Machine-learning estimates, not calculations

We ran estimated HSE06 hybrid DFT on a defect pair of tungsten at the zirconium position and indium at the zirconium position in monoclinic ZrO₂ (remark: shallow levels aren't counted) and found that its E_CBM - E(1+/0) is 2.04 eV.

When a defect pair of lithium at the yttrium position and cadmium at the yttrium position in cubic Y₂O₃ [Ia-3] is calculated with ML-HSE06 hybrid DFT (remark: shallow levels aren't counted), the E_CBM - E(0/1-) is 4.42 eV.

We ran estimated HSE06 hybrid DFT on a defect pair of antisite zirconium on the hafnium sublattice and boron at the zirconium position in HfZrO₄ [Pc] (compositionally ordered alloy) (remark: shallow levels aren't counted) and found that its E_CBM - E(0/1-) is 4.49 eV.

We ran estimated HSE06 hybrid DFT on Mo on Hf's site next to Sc on Hf's site in monoclinic HfO2 [P21/c] (remark: shallow levels aren't counted) and found that its E_CBM - E(0/1-) is 2.21 eV.

When a defect pair of a silicon vacancy defect and bromine at the oxygen position in alpha-quartz SiO₂ [P3₂21] is calculated with estimated HSE06 hybrid DFT (remark: shallow levels aren't counted), the E_CBM - E(2-/3-) is 1.68 eV.

We ran ML-estimated HSE06 hybrid DFT on a defect pair of zirconium at the lanthanum position and tin at the lanthanum position in A-La₂O₃ (remark: shallow levels aren't counted) and found that its E_CBM - E(2+/0) is 1.75 eV.

We ran ML-HSE06 hybrid DFT on a defect pair of tungsten at the hafnium position and gallium at the oxygen position in hafnon (HfSiO₄) (remark: shallow levels aren't counted) and found that its E_CBM - E(3-/4-) is 0.61 eV.

When a defect pair of phosphorus at the oxygen position and iron at the aluminum position in sapphire (Al₂O₃) is calculated with ML-predicted HSE06 hybrid DFT (remark: shallow levels aren't counted), the E_CBM - E(0/1-) is 4.29 eV.

When a defect pair of substitutional indium and substitutional silver in diamond cubic Si [Fd-3m] is calculated with surrogate HSE06 hybrid DFT (remark: shallow levels aren't counted), the E_CBM - E(1+/0) is 0.97 eV.

When Ga on O's site next to a vacancy of O in wurtzite BeO [P63mc] is calculated with ML-estimated HSE06 hybrid DFT (remark: shallow levels aren't counted), the E_CBM - E(1-/2-) is 2.96 eV.

When S on O's site next to interstitial O in β-Ga2O3 [C2/m] is calculated with surrogate HSE06 hybrid DFT (remark: shallow levels aren't counted), the E_CBM - E(2+/0) is 1.84 eV.

We ran ML-predicted HSE06 hybrid DFT on a defect pair of antisite silicon on the nitrogen sublattice and arsenic at the silicon position in beta-Si₃N₄ [P6₃/m] (remark: shallow levels aren't counted) and found that its E_CBM - E(3+/2+) is 5.76 eV.

When a defect pair of interstitial carbon and substitutional iron in diamond (C) is calculated with ML-estimated HSE06 hybrid DFT (remark: shallow levels aren't counted), the E_CBM - E(1-/2-) is 0.7 eV.

When a defect pair of phosphorus at the tin position and silver at the tin position in rutile SnO₂ is calculated with estimated HSE06 hybrid DFT (remark: shallow levels aren't counted), the E_CBM - E(1-/2-) is 1.13 eV.

We ran ML-estimated HSE06 hybrid DFT on C on B's site next to Ga on B's site in BN [F-43m] (remark: shallow levels aren't counted) and found that its E_CBM - E(1+/0) is 0.94 eV.

We ran estimated HSE06 hybrid DFT on In on C's site next to a vacancy of C in 4H-SiC [P63mc] (remark: shallow levels aren't counted) and found that its E_CBM - E(1-/2-) is 0.09 eV.